Surrogate-model predictions

Formula, Method, Remark, Result
Pm-3m YB6(111) on P4/mmm TiAl(101), ML-r2SCAN+rVV10, -, work of separation (WoS) 3.89 J/m²
TmAu(100) deposited on Ta2Ni(110), ML-r2SCAN+rVV10, -, work of separation (WoS) 3.94 J/m²
SrZn2P2(0001) deposited on BeTe(111)A, ML-r2SCAN+rVV10, -, work of separation (WoS) 0.96 J/m²
SrTe(100) deposited on AlSb(110), ML-r2SCAN+rVV10, -, work of separation (WoS) 0.28 J/m²
TmIn3(110) deposited on In(110), ML-r2SCAN+rVV10, -, work of separation (WoS) 1.43 J/m²
Fm-3m Co2FeAl(110) on P4/nmm SnO(001), ML-r2SCAN+rVV10, this method failed a lab check: work of separation, work of separation (WoS) 1.77 J/m²
B-type pentoxide-structured Nb2O5(110)/TiN(001) interface, ML-r2SCAN+rVV10, this method failed a lab check: a work of adhesion's change between two substrates, interfacial cleavage energy 1.36 J/m²
Y3TaO7(010) deposited on Ar(100), ML-r2SCAN+rVV10, -, work of separation (WoS) 0.18 J/m²